Estimated by a model fitted to DFT

ML-estimated r2SCAN+rVV10 predicts that a tetragonal Ba2HfS4(001)/tetragonal SrZnF4(001) stack has a work of separation (WoS) of 0.6 J/m2. ML-estimated r2SCAN+rVV10 predicts that a hexagonal ZnO(11-20)/tetragonal AlGaAs2(100) [zincblende (110)] stack has a work of separation (WoS) of 1.3 J/m2.